Surrogate-model predictions

- zinc-blende BN, nearest-neighbor pair of a Cl_i interstitial and substitutional carbon on the nitrogen sublattice: estimated HSE06 reaction energy gain for C_N(0) + Cl_i(+1) → C_N–Cl_i(+1) 1.58 eV